A fitted model's guesses (not simulated directly)

compound; symmetry; functional; hydrostatic bulk modulus [GPa]
B₂₀H₃₂Cl₉In₃P₄; P1; ML-r²SCAN+rVV10; 11
Zr₆Al₉Ge₆B₂; P6/mmm; ML-r2SCAN; 119
Rh3WGa2B4; Amm2; ML-r2SCAN; 229
Ga₂ZnN; Cmcm; ML-r2SCAN; 98
In₅IrHf₄; P4/mmm; ML-r2SCAN; 105
strontium bromate (Sr(BrO₃)₂); Cc; ML-r2SCAN; 28
SrAlZn2FeCo2; P4/mmm; ML-r2SCAN; 66
C₁₂H₁₄Br₄N₂O₂U; P1̄; ML-r²SCAN+rVV10; 13
Fr₂KNiF₆; I4/mmm; ML-r²SCAN+U; 41
NdAu₂Si₂; I4/mmm; ML-r2SCAN; 123
Rb₂Ta₆VCl₁₈; R3̄; ML-r²SCAN+U; 29
Ba2Fe2Ga2C; C2/m; ML-r2SCAN; 36
Rh₃Ga₂Be; P4/mmm; ML-r2SCAN; 222
CoSn₂H₁₇C₁₁N₁₀; P1; ML-r²SCAN+rVV10; 12
Pb₂Si₂₃O₄₇(O₂); P1; ML-r²SCAN+U; 29
Cu₂RhIr₃Si₄; P4̄m2; ML-r2SCAN; 222
LaMg₂Zn₂Sn₂; R3̄m; ML-r2SCAN; 56
Fe2Cu4Ce3; C2/m; ML-r2SCAN; 70
V₄Pd₅Pt₄; I4/m; ML-r2SCAN; 204
Ta₃Te₂S₄; P3m1; ML-r²SCAN+rVV10; 32
Y₈Se₃Te₄S; R3̄m; ML-r²SCAN+rVV10; 75
CrTaO₃; P2₁/c; ML-r²SCAN+U; 177
MgV₂Te₆; P3̄m1; ML-r²SCAN+rVV10; 30
Ca₅AgZn₄; P4/mmm; ML-r2SCAN; 37
HfSnBr₆; P31m; ML-r²SCAN+rVV10; 11
NiPd3Ge4; Pm; ML-r2SCAN; 139
Cu₂Ga₂Zn₇; C2/m; ML-r2SCAN; 96
NdCrBeB₃; Cmmm; ML-r2SCAN; 145
Pb₂PtCrO₆; P3̄m1; ML-r2SCAN; 84
CsMgAsO₄; P2₁/c; ML-r2SCAN; 37
Ca₃Th₂Pt₂; C2/m; ML-r2SCAN; 43
Hf₃Sc₇V₄Mo₇N₂₂; P2₁/c; ML-r2SCAN; 264